SrIrAl11 (#12) by ML-r²SCAN -> rms Fermi velocity 7.61 ×10⁵ m/s
Na(C2Rb5O2F)(FO3) (#9) by ML-r²SCAN -> highest phonon frequency 1505 cm-1